These calculated values have been blurred a little, so none is exact

## zincblende ZnTe, Be diffusing interstitially, charge state +2
approximate HSE06 results
migration barrier (in all three dimensions): 0.7 eV

## α-quartz SiO2, Sb diffusing interstitially, charge state -1
approximate r²SCAN results
remark: r2SCAN's barrier changed by +0.34 eV from the smaller supercell to the larger, so it may not be converged in the cell's size; The lowest form's or the saddle's largest moves, in the smaller cell and then in HSE06, add up to over 0.8 Å, so HSE06's value is less sure
migration barrier (along [0 0 1]): 0.56 eV

## monoclinic HfO2, N–vacancy pair moving on the O sublattice, charge state +1
approximate r²SCAN results
migration barrier (along [1 -1 0]): 2.47 eV

## zincblende GaP, As diffusing interstitially, charge state -1
approximate HSE06 results
migration barrier (in all three dimensions): 0.95 eV

## bixbyite Y2O3, B–vacancy pair moving on the Y sublattice, charge state -3
approximate r²SCAN results
migration barrier (in all three dimensions): 2.17 eV